Zn2FeNbO6 in P1, triclinic
functional: ML-r2SCAN+U
predicted VBM–CBM gap: 2.5 eV

crystalline Zr electrode on Al2O3
functional: ML-DFT (r2SCAN)
remark: a learned potential made the glass; this method failed a lab check
Φm,eff: 3.6 eV